# Surrogate-model predictions for known or invented materials (not simulated directly)

With ML-r2SCAN+U and HSE06, we obtain for K4V4Br4O3F9 (space group P21/c) a static dielectric constant ε$_{0}$ of 7.8.